Learned estimates of DFT results for materials that may not exist (not simulated directly)

Calculations on CaMoO4 (112) covered by V (110) with ML-r²SCAN+rVV10 (remark: this method failed a lab check) yield an interface separation energy of 2.59 J m-2.
With ML-r²SCAN+rVV10 with HSE06 band edges, we obtain for monolayer SnO on Td-MoTe2 (remark: this method failed a lab check) an E_c − E_F at the interface of 2.51 eV.
Calculations on TiB3 in P-31m, #162 with ML-DFT-r2SCAN yield a predicted energy gap of 0.00 eV.
Calculations on HfLaCuZn in F-43m, #216 with ML-DFT-r2SCAN yield a Drude plasma energy ħΩ_p of 3.73 eV.
With ML-DFT-r2SCAN, we obtain for the (011) Ra2La2O5 surface in P21/c, #14 an E_surf of 0.70 J m-2.
With ML-DFT-HSE06, we obtain for MoTe2O7 in P21/c a predicted energy gap of 4.01 eV.
Calculations on Y6Mg5Si4 in Immm, #71 with ML-DFT-r2SCAN yield a formation energy per atom of -0.48 eV atom⁻¹.
With ML-r²SCAN+U+rVV10, we obtain for Ba4Ca4Se5S5 in P1 a shear modulus of 20.8 GPa.
Calculations on I4/mmm HfH2(101) on Fm-3m PaN(111) with ML-r²SCAN+rVV10 (remark: this method failed a lab check) yield a work of separation per unit area of 2.92 J m-2.
Calculations on non-crystalline 92SiO2–4HfO2–4GeO2 (mol%) with ML-r²SCAN with HSE06's shift (remark: a learned potential made the glass; this method failed a lab check) yield a predicted Tauc gap of 6.82 eV.
Calculations on CaMg2S3 in P-3m1 with ML-DFT-r2SCAN yield an ε(0) of 13.4.
With ML-DFT-r2SCAN, we obtain for Pt4In3Ga in Pmm2, #25 a Drude plasma energy ħΩ_p of 6.13 eV.